Estimated by a model fitted to DFT

the CuPd(110)–ζ-Fe2N-structured Mo₂C(111) interface was studied in estimated r²SCAN+rVV10 (remark: this method has passed no lab check, and failed one on pairs that react), where its work of separation equals 3.5 J/m².

a film of I4/mmm In(110) on Pm3̄m TbZn(110) was studied in estimated r²SCAN+rVV10, where its work of separation equals 1.8 J/m².

Fm-3m ScSe(100) on I41/a SrWO4(001) was studied in estimated r²SCAN+rVV10 (remark: this method failed a lab check: work of separation), where its work of separation equals 1.1 J/m².

Within estimated r²SCAN+rVV10, a film of Pm3̄n Nb₃Sn(111) on P6₃/mmc Zr₂InN(0001) is found to have a work of separation of 3.5 J/m².